Predictions of a model fitted to DFT for known or invented materials:

We ran ML-r²SCAN+rVV10 on K2 Se4 Si1 (C2/m) and found that its rigidity modulus is 9.0 GPa. We ran ML-r²SCAN+D4 on Ca1 Ge2 Pu4 S14 U2 (Cmcm) and found that its rigidity modulus is 30.3 GPa. When F20 H4 N1 Na2 Rb1 Si2 (P2_1) is calculated with ML-r2SCAN meta-GGA, the rigidity modulus is 6.8 GPa. When Co4 La4 Mn4 O21 Se3 (Pmma) is calculated with ML-r2SCAN meta-GGA, the rigidity modulus is 53 GPa. We ran ML-r2SCAN meta-GGA on Au9 Ir3 La4 Th1 (I4/mmm) and found that its rigidity modulus is 31.4 GPa. We ran ML-r2SCAN meta-GGA on Al24 Co7 Ir32 Ti1 (P1) and found that its rigidity modulus is 122 GPa. When Fe3CoGe4Te4As4 (P-1) is calculated with ML-r²SCAN+rVV10, the rigidity modulus is 59 GPa. We ran ML-r2SCAN meta-GGA on Mn4Al5Ga5MoRu (Cc) and found that its rigidity modulus is 72 GPa. When Rh2 Sm3 (R-3) is calculated with ML-r2SCAN meta-GGA, the rigidity modulus is 18.9 GPa. When Bi2 In1 Na1 Rb2 (Ibam) is calculated with ML-r²SCAN+rVV10, the rigidity modulus is 9.8 GPa. When As1 S2 Y3 (I4/mmm) is calculated with ML-r2SCAN meta-GGA, the rigidity modulus is 56 GPa. We ran ML-DFT (PBEsol) on Be1 Cs2 S3 (P-1) and found that its rigidity modulus is 6.5 GPa. When Ga1 La1 Si2 Sn3 Y2 (Amm2) is calculated with ML-r2SCAN meta-GGA, the rigidity modulus is 32.4 GPa. We ran ML-r2SCAN meta-GGA on Co6 Rh5 Ta1 (Immm) and found that its rigidity modulus is 91 GPa. When Ag1 In4 Ir3 Rh2 Se6 Te2 (P-3) is calculated with ML-r²SCAN+rVV10, the rigidity modulus is 52 GPa. When Be3 Pd1 Zn6 (Cmcm) is calculated with ML-r2SCAN meta-GGA, the rigidity modulus is 54 GPa.